Learned estimates of DFT results for real and hypothetical materials (not first-principles results).

ML-DFT (r2SCAN) gives Au<sub>3</sub>CaGaP<sub>3</sub>SbY<sub>3</sub>(11-22) in #194 a surface energy of 0.96 J/m^2.
ML-DFT (r2SCAN) gives Au<sub>4</sub>Mg<sub>2</sub>O<sub>20</sub>Sn<sub>3</sub>Ti<sub>3</sub> in #108 an estimated electronic band gap of 1.43 eV.
ML-DFT (r2SCAN) predicts that Br in Ir at 450 K has a GB segregation free energy of -1.85 eV.
an ML model of a dielectric-dependent hybrid with spin–orbit coupling predicts that the KNb<sub>0.25</sub>Ta<sub>0.75</sub>O<sub>3</sub>–Y<sub>0.5</sub>La<sub>0.5</sub>ScO<sub>3</sub> heterointerface on a (001) Ba<sub>0.5</sub>Pb<sub>0.5</sub>TiO<sub>3</sub> substrate (remark: this method failed a lab check) has a VBO (KTa<sub>0.75</sub>Nb<sub>0.25</sub>O<sub>3</sub> relative to La<sub>0.5</sub>Y<sub>0.5</sub>ScO<sub>3</sub>) of -0.07 eV.